Predictions of a model fitted to DFT for materials that may not exist (not calculations):

Crystal & Method & VBO (AlAs − InS) [eV] \\
\hline
F-43m AlAs(110) on Pnnm InS(010) & ML-r2SCAN+rVV10 with HSE06 band edges & 0.14 \\